Estimates from a network trained on simulations for real and hypothetical materials (not first-principles results):

We ran ML-r2SCAN on a neutral P vacancy in ZrRu5P3 (P21/m) (P-rich) and found that its E_f is 3.7 eV. We ran ML-r2SCAN on a neutral oxygen vacancy in NaBi₂VO₆ (sodium bismuth vanadium oxide) (Cc, no. 9) (O-rich chemical potentials) and found that its E_f is 3.8 eV.